Estimates from a network trained on simulations (not first-principles results)

ML-r²SCAN with HSE06 band edges gives the point defect Mg_Sr in FMnSeSr (P4/nmm) (at the chemical potential limit most favorable to the defect) (remark: further charges may be stable) a formation energy with the Fermi level at midgap of 1.2 eV. ML-r2SCAN meta-GGA predicts that Ga9Ni6ReTa (Pm-3m) has a direction-averaged coefficient of linear thermal expansion (CLTE) at 300 K of 13 ppm/K. ML-r²SCAN+rVV10 predicts that non-crystalline S0.85Te0.12Ge0.03 (remark: a learned potential made the glass) has an elastic modulus (E) of 11 GPa. ML-HSE06 hybrid DFT gives non-crystalline Ta0.7Si0.3O2.35 (remark: a learned potential made the glass) a predicted band gap (tail states included) of 4.8 eV. ML-r2SCAN meta-GGA gives Cu3O8P2 (Cmmm) an effective mass of electrons of 7 mₑ. ML-HSE06 hybrid DFT predicts that ordered Sr1.5Ca1.5AsN (C2/m) has a predicted band gap of 1.7 eV. ML-r2SCAN meta-GGA gives the (10-11) surface of InAl3S6 (P31) an E_vac − E_VBM of 6.5 eV. ML-r2SCAN meta-GGA predicts that the Au_Ca–Ca_Au double antisite in Au2Ca11Ge10 (C2/m) (charge: 0) has a ΔE for site exchange of a nearby atom pair of 1.7 eV. an ML model of the study of a defect (r²SCAN, against HSE06's band edges) predicts that Mn on Si's site in Cu2ZnSiTe3S (Cm) (remark: further charges may be stable) has a defect formation energy for a midgap Fermi level, minimized over the allowed atomic chemical potentials of 0.5 eV. an ML model of a dielectric-dependent hybrid+SOC gives a KSb0.5Nb0.5O3/PbHf0.25Zr0.75O3 heterostructure, strained to PbHfO3 (001) (remark: this method failed a lab check) a CBM of PbZr0.75Hf0.25O3 relative to KNb0.5Sb0.5O3 of 0.5 eV. ML-r2SCAN meta-GGA predicts that O6Rb8Sn (P6_3cm) has a static relative permittivity of 8. ML-r2SCAN meta-GGA gives an amorphous SiO2/HfO2 gate stack with 75% Mo–25% Ta oxide dipole layer (remark: a learned potential made the glass; this method failed a lab check; the HfO2 is largely crystalline) a threshold voltage shift of -0.27 V. ML-r²SCAN+rVV10 gives non-crystalline Al0.76Ga0.18Sn0.06O1.53 (remark: a learned potential made the glass) a formation energy of -2.9 eV atom⁻¹. an ML model of a dielectric-dependent hybrid+SOC gives a Ca0.5Pb0.5Zr0.5Hf0.5O3/La0.5Y0.5Sc0.5In0.5O3 heterostructure, strained to LaInO3 (001) (remark: this method failed a lab check) a VBM of Ca0.5Pb0.5Zr0.5Hf0.5O3 relative to La0.5Y0.5Sc0.5In0.5O3 of 0.9 eV. ML-r2SCAN meta-GGA gives GaO3Y (R-3) a B_0 of 176 GPa. ML-r²SCAN+rVV10 predicts that MgAg(110) (Pm-3m)/molybdenum(110) (Im-3m) (remark: this method failed a lab check) has a work of separation of 3.0 J/m2.